Surrogate-model predictions

Al replacing C adjacent to interstitial N in 4H-SiC was studied in ML-HSE06 hybrid DFT (remark: shallow levels aren't counted), where its charge-state transition level (0/+1) referenced to the VBM equals 1.25 eV.
Within ML-predicted HSE06 hybrid DFT, Mo replacing In adjacent to Sc replacing In in bixbyite In2O3 (Ia-3) is found to have a complex binding energy ((Mo_In–Sc_In)^{+2} formed from Mo_In^{+2} + Sc_In^{0}, > 0 is attractive) of 0.12 eV.
Si replacing La adjacent to Ti replacing Al in rhombohedral LaAlO3 (R-3c) was studied in ML-estimated HSE06 hybrid DFT, where its complex binding energy ((Si_La–Ti_Al)^{+2} formed from Si_La^{+1} + Ti_Al^{+1}, > 0 is attractive) equals 0.27 eV.
Within ML-estimated HSE06 hybrid DFT, Sn replacing In adjacent to interstitial C in zinc-blende InP is found to have a complex binding energy ((Sn_In–C_i)^{-1} formed from Sn_In^{+1} + C_i^{-1} + e⁻, > 0 is attractive) of 0.68 eV.
Fe replacing Al adjacent to interstitial N in wurtzite AlN (P6_3mc) was studied in surrogate HSE06 hybrid DFT, where its complex binding energy ((Fe_Al–N_i)^{0} formed from Fe_Al^{0} + N_i^{0}, > 0 is attractive) equals 1.14 eV.
Fe replacing Ga adjacent to interstitial Na in wurtzite GaN was studied in ML-HSE06 hybrid DFT (remark: shallow levels aren't counted), where its charge-state transition level (0/+1) referenced to the VBM equals 2.04 eV.
Within ML-predicted r2SCAN meta-GGA, the Ta–vacancy pair moving on the Ag sublattice in fcc Ag (Fm-3m) is found to have a migration barrier of 0.64 eV.
As replacing Zr adjacent to Hf on the Zr site in ordered Hf0.5Zr0.5O2 (Pc) (ordered alloy) was studied in estimated HSE06 hybrid DFT (remark: shallow levels aren't counted), where its charge-state transition level (-4/-3) under the CBM equals 0.09 eV.
Ge replacing Al adjacent to Mo replacing Al in θ-Al2O3 (C2/m) was studied in ML-HSE06 hybrid DFT (remark: shallow levels aren't counted), where its charge-state transition level (+2/+3) referenced to the VBM equals 1.48 eV.
Ag on Si's site next to Mg on Si's site in beta-Si3N4 (P63/m) was studied in ML-HSE06 hybrid DFT, where its complex binding energy ((Ag_Si–Mg_Si)^{-4} formed from Ag_Si^{-2} + Mg_Si^{-2}, > 0 is attractive) equals -1.44 eV.
Within ML-estimated HSE06 hybrid DFT, substitutional Ag adjacent to substitutional N in diamond cubic Si (Fd-3m) (remark: shallow levels aren't counted) is found to have a charge-state transition level (0/+1) referenced to the VBM of 0.19 eV.
Within estimated r2SCAN meta-GGA, the F–vacancy pair moving on the Ni sublattice in orthorhombic NiSi (Pnma) is found to have a migration barrier of 1.86 eV.